Crystal, Space group, Theory, Universal anisotropic index
Br3 H6 O6 Rb3 Te1, R-3c, ML-r2SCAN, 0.67
Si3 Th1, Pm-3m, ML-r2SCAN, 0.272
Ba6RhNi, R-3, ML-r2SCAN, 0.36
Al1 Cr1 F6 Ga1, C2, ML-r2SCAN+U, 1.88
FeCo5Ge2, P4/mmm, ML-r2SCAN, 1.08
La6 Si2 Zn1, Immm, ML-r2SCAN, 0.277
H20 O4 P19, P1, ML-r2SCAN+rVV10, 1.59
Ce2 S2 Se1, R-3m, ML-r2SCAN+rVV10, 2.07
In2 La1 Zn9, R-3m, ML-r2SCAN, 1.03
As2 O10 P1 Pa1, R3, ML-r2SCAN, 1.87
Co4 In3 Zn1, P4/mmm, ML-r2SCAN, 1.25
Ni1 O5 P1 Y1, P2_1/c, ML-r2SCAN+U, 0.63
B2 Sc1 Y1, C2/m, ML-r2SCAN, 1.41
In4 Pd2 Rb2 S13, F23, ML-r2SCAN+rVV10, 0.42
Co4 Ni3 Ta1, R3m, ML-r2SCAN, 0.81
Cd7 Co1 Ni1 O14 Si3, C2, ML-r2SCAN+U, 0.42